Estimated by a model fitted to DFT

* phase III KNO3(11-20)/rhombohedral RbTbSe2(10-14) junction: estimated r2SCAN+rVV10 work of separation 0.4 J/m²
* Pm-3m RuAl(100) on Fm-3m NdSe(100): estimated r2SCAN+rVV10 work of separation 3.5 J/m²
* hexagonal Ti5Si3(0001)/cubic Nb3Ge(111) junction: estimated r2SCAN+rVV10 work of separation 4.5 J/m²
* Pm-3m TiRu(100) on Fddd InOF(011): estimated r2SCAN+rVV10 (remark: this method failed a lab check: work of separation) work of separation 3.6 J/m²
* cubic Laves phase PrPt2(111)/rhombohedral InSe(0001) junction: estimated r2SCAN+rVV10 (remark: this method failed a lab check: work of separation) work of separation 1.4 J/m²
* orthorhombic YFeO3(100)/orthorhombic GdAlO3(100) junction: estimated r2SCAN+rVV10 work of separation 3.7 J/m²
* Immm Ti3B4(001) on Im-3m Mo(100): estimated r2SCAN+rVV10 work of separation 6.6 J/m²
* antifluorite Rh2P(110)/tetragonal Sr2ZnN2(001) junction: estimated r2SCAN+rVV10 (remark: this method failed a lab check: work of separation) work of separation 1.5 J/m²